Surrogate-model predictions

| crystal | theory | remark | ideal work of separation [J/m²] |
|---|---|---|---|
| trigonal Co2AlSi2(0001)/rhombohedral RbLuS2(0001) interface | ML-r2SCAN+rVV10 | this method failed a lab check: work of separation | 0.49 |
| Fm-3m ErSb(100) on P-3m1 ZrS2(0001) | ML-r2SCAN+rVV10 | this method failed a lab check: work of separation | 0.6 |
| monoclinic NbTe2(10-1)/cubic TiRu(110) interface | ML-r2SCAN+rVV10 | - | 1.9 |
| cubic Ti2C(111)/413 MAX phase AlTi4N3(0001) interface | ML-r2SCAN+rVV10 | - | 5.82 |
| Pbcn Mo2C(010) on P212121 ZnO2H2(101) | ML-r2SCAN+rVV10 | this method failed a lab check: work of separation | 1.6 |
| CoAl(110) deposited on BaSO4(100) | ML-r2SCAN+rVV10 | this method failed a lab check: a work of adhesion's change between two substrates | 0.5 |
| B2 TbZn(110)/hexagonal YCu5(0001) interface | ML-r2SCAN+rVV10 | - | 2.62 |
| CsCl-type ErMg(111)/cubic LuRh2(111) interface | ML-r2SCAN+rVV10 | - | 4.24 |
| face-centered cubic Rh(110)/hexagonal ZnO(11-20) interface | ML-r2SCAN+rVV10 | this method failed a lab check: work of separation | 1.92 |
| hexagonal Ti(0001)/cubic YZn(110) interface | ML-r2SCAN+rVV10 | - | 3.06 |
| hexagonal BeO(10-10)/monoclinic BiSe2(10-1) interface | ML-r2SCAN+rVV10 | - | 0.47 |
| Im-3m Cr(110) on Fd-3m TiW(110) [bcc (110)] | ML-r2SCAN+rVV10 | - | 4.28 |
| Pt3Sn(111) deposited on TiC(110) | ML-r2SCAN+rVV10 | this method has passed no lab check, and failed one on pairs that react | 3.82 |
| P63/mmc Os(0001) on Pnma Co2Si(100) | ML-r2SCAN+rVV10 | - | 5.08 |
| Pnma PtSi(011) on P63/m Nb3S4(11-20) | ML-r2SCAN+rVV10 | - | 1.19 |
| orthorhombic FeAl3Si2(100)/rhombohedral Y2C(0001) interface | ML-r2SCAN+rVV10 | - | 2.45 |